# Machine-learning estimates

Q: What does ML-hybrid DFT (HSE06) give for barium tin vanadium oxide (BaSnV2O8) in P2_1/c?
A: The estimated direct band gap with SOC is 4.91 eV.

Q: What does ML-DFT (r2SCAN) give for barium hafnium phosphide (BaHf3P4) in P6_3/mmc?
A: The free-carrier plasma energy without interband screening is 3.79 eV.